# Neural-network predictions (not first-principles results)

Task: estimate the ML model of a dielectric-dependent hybrid + SOC result for a BaTiO₃/Pb₀.₅Sr₀.₅TiO₃ heterostructure on LaInO₃(001) (remark: this method failed a lab check).
Answer: barrier height for electrons going from BaTiO₃ to Sr₀.₅Pb₀.₅TiO₃ 0.13 eV

Q: What does ML-r2SCAN give for Tl₂GaSe₂F [P2₁/m]?
A: The electron effective mass m* is 0.39 m₀.